Neither calculated nor measured, every value below is a machine-learned model's estimate of what the named method would find. Some random noise has been added.

Within the ML-r2SCAN approximation, the relaxed separation energy per unit area for the In(101)/rock salt-type SrO(001) boundary decorated with 3.4 atoms/nm² of F (remark: not checked against measurements) takes the value about 0.7 J/m2.
Entry for the Cr(110)/Si2N2O(010) (sinoite structure) stack with H at 8.1 atoms per nm² between the layers (remark: this method failed its lab check): ML-r2SCAN+rVV10 separation energy per unit area (after relaxation, impurity kept on the side that minimizes the energy) = 2.3 J/m².
Here the interfacial work of separation (both surfaces relaxed, impurity retained by the one that binds it more strongly) for an interface holding C at 0.42 monolayer coverage between AgMg(110) and orthorhombic perovskite-type LaScO3(100) (remark: not checked against measurements) is given by ML-r2SCAN as 0.9 J/m².
Based on ML-r2SCAN+rVV10, the interfacial work of separation for Ni(111) deposited over N at 2.4 atoms per nm² on wurtzite-type AlN(10-10) (remark: this method failed its lab check) is estimated at about 2.1 J/m2.
The relaxed separation work for the Sn(100)/Mo5Si3(101) (W5Si3 structure) interface with 11.5 atoms of Cl per square nanometre (remark: not checked against measurements), according to ML-r2SCAN, is 0.7 J/m2.
With the ML-r2SCAN functional, the relaxed separation energy per unit area for the AgMg(110)-on-IrO2(100) (rutile structure) interface carrying a sheet density of 9.4e14 H atoms per cm² (remark: not checked against measurements) works out to about 2.34 J/m2.
The ML-r2SCAN+rVV10 prediction for the impurity-modified work of separation of a layer of Au(001) on a substrate of Y2SiO5(-111) (X2 oxyorthosilicate structure) with 0.73 ML of H sandwiched between them (remark: this method failed a lab check: a work of adhesion's change between two substrates) is about 1.2 J/m².
We consider a film of Ta(110) on spinel-type MgAl2O4(001) with H at 12.3 atoms per nm² at the interface (remark: this method failed a lab check: a work of adhesion's change between two substrates), for which the ML-r2SCAN+rVV10 relaxed work of separation (cost per unit area of detaching the film, with the impurity on the more favourable face) is about 0.55 J/m².
The short answer is that the ML-r2SCAN+rVV10 relaxed work of separation (impurity left on the energetically preferred surface) for Au(111) in contact with NbC(110) (rock salt structure) across an interface containing 1.2e15 F atoms per square centimetre (remark: this method has passed no lab check, and failed one on pairs that react) is 0.5 J/m2.
